Surrogate-model predictions for known or invented materials (not first-principles results).

Ba2MnTe3 (Pm) was studied in ML-r²SCAN, where its effective mass of holes equals 1.90 mₑ. Within ML-r²SCAN, SnSi₄O₉ (C2) is found to have an effective mass of holes of 4.7 mₑ. Within ML-r²SCAN, YNaMo₂O₈ (I4̄m2) is found to have an effective mass of holes of 4.4 mₑ. Within ML-r2SCAN+rVV10, C₁₂H₁₄AuBr₅N₂ (P2₁) is found to have an effective mass of holes of 4.2 mₑ. CsDy(CO₃)₂ (R3̄m) was studied in ML-r²SCAN, where its effective mass of holes equals 2.86 mₑ. Ba₂BiTaS₆ (P2₁/c) was studied in ML-r²SCAN, where its effective mass of holes equals 0.88 mₑ. Eu2SeI2 (P1) was studied in ML-r2SCAN+rVV10, where its effective mass of holes equals 26.3 mₑ. La2Sb7O14 (P1) was studied in ML-r²SCAN, where its effective mass of holes equals 6.9 mₑ. Within ML-r2SCAN+rVV10, ZnGeF4 (C2/c) is found to have an effective mass of holes of 2.18 mₑ. Na₂PbPuSe₄ (P2/m) was studied in ML-r2SCAN+rVV10, where its effective mass of holes equals 0.97 mₑ. NH4Sn(SO4)F (P21/c) was studied in ML-r2SCAN+rVV10, where its effective mass of holes equals 3.9 mₑ. Within ML-r2SCAN+rVV10, AlSbI₆ (C2/m) is found to have an effective mass of holes of 1.58 mₑ. Within ML-r²SCAN, K₃YF₆ (potassium hexafluoroyttrate) (I4/mmm) is found to have an effective mass of holes of 6.4 mₑ. Within ML-r²SCAN, ZnCo2O4 (P31m) is found to have an effective mass of holes of 5.8 mₑ. Within ML-r2SCAN+rVV10, Sn₄P₆Pd₃Se₁₈S₂ (P3̄m1) is found to have an effective mass of holes of 1.56 mₑ. Cs₂HgS₂ (P1̄) was studied in ML-r2SCAN+rVV10, where its effective mass of holes equals 4.0 mₑ.